Machine-learning estimates, not calculations

## wurtzite AlN (P63mc), Hf on Al's site next to interstitial Cl
ML-predicted HSE06 results
binding energy (positive if they attract) (Hf_Al(+1) + Cl_i(0) → Hf_Al–Cl_i(+1)): 0.63 eV

## α-germanium, pair made of substitutional As and a Cu interstitial
ML-HSE06 results
binding energy (positive if they attract) (Fermi level at mid-gap): -0.3 eV

## carbon (C) (No. 227), pair made of substitutional In and a C self-interstitial
estimated HSE06 results
remark: shallow levels aren't counted
transition level above valence band (-1/-2): 4.39 eV

## scandium oxide (Sc₂O₃) (No. 206), Cu hopping between interstitial positions, bixbyite, q=+2
ML-predicted r²SCAN results
migration barrier: 1.3 eV

## zinc telluride (ZnTe) (No. 216), vanadium hopping between interstitial positions, zinc-blende, q=0
ML-predicted HSE06 results
migration barrier: 1.01 eV

## monoclinic gallium oxide, pair made of a N-on-O substitution and an O self-interstitial
ML-predicted HSE06 results
remark: shallow levels aren't counted
transition level above valence band (+3/+2): 1.23 eV

## zincblende Si₀.₅Ge₀.₅, pair made of a Zn-on-Si substitution and a Fe interstitial, an ordered alloy
ML-estimated HSE06 results
binding energy (positive if they attract) (between neutral defects): 1.27 eV

## α-quartz silica, pair made of a Nb-on-Si substitution and a P-on-O substitution
surrogate HSE06 results
binding energy (positive if they attract) (Nb_Si(+1) + P_O(0) → Nb_Si–P_O(+1)): 1.09 eV